Substitutional N on the O site in TiO2 (titanium(IV) oxide) (Pbcn) was studied in ML-HSE06 (remark: further charges may be stable), where its acceptor ionization energy (-/0) equals 1.73 eV.
R3m GeTe(11-20) on F-43m ZnSe(100), fit 2 was studied in ML-r2SCAN+rVV10 with HSE06 band edges, where its VBO (GeTe − ZnSe) equals 1.05 eV.
Substitutional S on the O site in Y2O3 (yttrium sesquioxide) (Ia-3) was studied in ML-HSE06 (remark: further charges may be stable), where its transition level ε(0/+) measured from the VBM equals 1.37 eV.
amorphous W78B11Hf5Co6 was studied in ML-r2SCAN (remark: a learned potential made the glass), where its E_form equals 0.26 eV per atom.
Within ML-r2SCAN, amorphous SiO2/HfO2 with a mixed-oxide dipole layer (75% In, 25% Te) (remark: a learned potential made the glass; this method failed a lab check; the HfO2 is largely crystalline) is found to have a threshold voltage shift ΔV_th of -0.254 V.
Tl3Bi2SbTe6 (C2/m) was studied in ML-r2SCAN+rVV10, where its electron band mass equals 0.138 m_0.
the Cu(110)/Cu3PSe4(110) interface was studied in ML-r2SCAN+rVV10 with HSE06 band edges (remark: this method failed a lab check), where its electron injection barrier equals 0.53 eV.
Within ML-HSE06, SiSnO3 (R-3) (remark: without LO-TO splitting) is found to have an ω_max(Γ) of 875 cm^-1.